# Neural-network predictions for real and hypothetical materials (not first-principles results)

When tetragonal Hf3Ag2 in #139 is calculated with ML-r2SCAN+rVV10, the CIELAB lightness is 77.3.
We ran ML-DFT-r2SCAN on cubic Li2NiIn in #216 and found that its CIELAB lightness is 83.8.
We ran ML-DFT-r2SCAN on tetragonal Mg2PtAu3In4 in #115 and found that its CIELAB lightness is 87.7.
We ran ML-r2SCAN+rVV10 on tetragonal CaCuC in #129 and found that its CIELAB lightness is 71.4.
We ran ML-DFT-r2SCAN on cubic Ca2ZnGe in #225 and found that its CIELAB lightness is 78.3.
We ran ML-DFT-r2SCAN on hexagonal W3Fe2Si3 in #193 and found that its CIELAB lightness is 77.3.
When cubic Mo3Os in #223 is calculated with ML-r2SCAN+rVV10, the CIELAB lightness is 85.2.
When tetragonal SrPdRuAs2 in #119 is calculated with ML-DFT-r2SCAN, the CIELAB lightness is 70.8.
When CaTl8Co6Cu3Se15 in P4mm is calculated with ML-r2SCAN+rVV10, the CIELAB lightness is 67.2.
When CaNiGe in C2/m is calculated with ML-DFT-r2SCAN, the CIELAB lightness is 74.1.
When tetragonal Sr2YInCo2Sn2 in #99 is calculated with ML-DFT-r2SCAN, the CIELAB lightness is 73.0.
We ran ML-DFT-r2SCAN on NbAlLi in P4/nmm and found that its CIELAB lightness is 76.7.
When tetragonal Cd2Pd21Pt10Au14 in #79 is calculated with ML-DFT-r2SCAN, the CIELAB lightness is 83.8.
We ran ML-DFT-r2SCAN on Ca2IrGa6 in C2/m and found that its CIELAB lightness is 81.1.
When tetragonal V2RhIr in #139 is calculated with ML-DFT-r2SCAN, the CIELAB lightness is 84.2.
When monoclinic Mg10Ta2Ga30Ir3 in #12 is calculated with ML-DFT-r2SCAN, the CIELAB lightness is 84.0.
We ran ML-DFT-r2SCAN on orthorhombic SrCuB4 in #63 and found that its CIELAB lightness is 70.6.
We ran ML-DFT-r2SCAN on orthorhombic LaDyTaCu in #38 and found that its CIELAB lightness is 81.2.
When monoclinic Mg5Zn6Sn4Ir4 in #12 is calculated with ML-DFT-r2SCAN, the CIELAB lightness is 75.8.
We ran ML-DFT-r2SCAN on Zr2S2Zn15 in R-3m and found that its CIELAB lightness is 77.4.
We ran ML-DFT-r2SCAN on monoclinic Sc6Pt5Ge in #10 and found that its CIELAB lightness is 71.9.
When orthorhombic SrLaRh2In4 in #38 is calculated with ML-DFT-r2SCAN, the CIELAB lightness is 75.7.
We ran ML-DFT-r2SCAN on SrLiAl2H3Rh in Cmcm and found that its CIELAB lightness is 66.6.
When tetragonal CaSc4Rh5 in #123 is calculated with ML-DFT-r2SCAN, the CIELAB lightness is 73.8.